At the ML-r2SCAN level, PdY₆Zn₂ (Immm) shows an absorptive part of the interband relative permittivity at 0.75 eV of 47.3.
According to ML-r2SCAN+rVV10, La20InSi2Bi6Te11 (R-3m) has an absorptive part of the interband relative permittivity at 0.75 eV of 5.5.
At the ML-r2SCAN level, CoIrSc₂ (P4/mmm) shows an absorptive part of the interband relative permittivity at 0.75 eV of 41.3.
At the ML-r2SCAN level, ScHfCuZn (F-43m) shows an absorptive part of the interband relative permittivity at 0.75 eV of 37.3.
According to ML-r2SCAN, Ag₄CaLa₂Rh₃ (P4̄m2) has an absorptive part of the interband relative permittivity at 0.75 eV of 36.0.
According to ML-r2SCAN, Ba2Ni2AgIr2Au (I4/mmm) has an absorptive part of the interband relative permittivity at 0.75 eV of 27.1.
At the ML-r2SCAN level, C₁₀Ga₆Nb₁₀U₃Zr₆ (R3m) shows an absorptive part of the interband relative permittivity at 0.75 eV of 45.0.
According to ML-r2SCAN, Al₂₈Mo₃₅Ni₈Pd₄V₅ (P4/nmm) has an absorptive part of the interband relative permittivity at 0.75 eV of 53.